ScTcN2 in No. 62, migration of the N vacancy, path: the easiest
functional: ML-r²SCAN on a learned potential's paths
migration barrier: 2.20 eV

copper gallium telluride in No. 122, migration of the Cu vacancy, path: the easiest
functional: ML-r²SCAN on a learned potential's paths
migration barrier: 0.95 eV

Sr3MnCu2O6 in No. 166, migration of the Sr vacancy, ion charge: 2, path: the easiest
functional: ML-HSE06 on a learned potential's paths
migration barrier: 1.12 eV

InGa3O4(OH)4 in No. 6, migration of the H vacancy, ion charge: 1, path: the easiest
functional: ML-r²SCAN on a learned potential's paths
migration barrier: 1.02 eV

CaGa4Po7 in No. 15, Ca_i migration, ion charge: 2, path: the easiest
functional: ML-HSE06 on a learned potential's paths
migration barrier: 0.78 eV

FrPtIO6 in No. 149, migration of the Pt vacancy, ion charge: 2, path: the easiest
functional: ML-r²SCAN on a learned potential's paths
migration barrier: 2.40 eV

MgPtMoO6 in No. 173, migration of the Mg vacancy, ion charge: 2, path: the easiest
functional: ML-HSE06 on a learned potential's paths
migration barrier: 2.13 eV

Pt2HfO6 in No. 31, migration of the O vacancy, ion charge: -2, path: the easiest
functional: ML-r²SCAN on a learned potential's paths
migration barrier: 1.58 eV

sodium tetrathiotantalate in No. 43, migration of the Na vacancy, ion charge: 2, path: the easiest
functional: ML-HSE06 on a learned potential's paths
migration barrier: 0.33 eV

gallium oxide in No. 60, migration of the Ga vacancy, ion charge: 3, path: the easiest
functional: ML-r²SCAN on a learned potential's paths
migration barrier: 1.38 eV

K9GaSn4Bi3Sb5 in No. 194, Bi_i migration, ion charge: 3, path: the easiest
functional: ML-r²SCAN on a learned potential's paths
migration barrier: 0.46 eV

rhodium(III) oxide in No. 167, migration of the Rh vacancy, ion charge: 3, path: the easiest
functional: ML-HSE06 on a learned potential's paths
migration barrier: 2.44 eV

Ta3P in No. 223, migration of the Ta vacancy, path: the easiest
functional: ML-r²SCAN on a learned potential's paths
migration barrier: 1.91 eV

tantalum pentoxide in No. 12, migration of the O vacancy, ion charge: -2, path: the easiest
functional: ML-HSE06 on a learned potential's paths
migration barrier: 1.02 eV

Ba2Ag2NiO2Se2 in No. 139, migration of the Ag vacancy, ion charge: 1, path: the easiest
functional: ML-HSE06 on a learned potential's paths
migration barrier: 0.13 eV

calcium sulfide in No. 225, migration of the S vacancy, ion charge: -2, path: the easiest
functional: ML-HSE06 on a learned potential's paths
migration barrier: 2.05 eV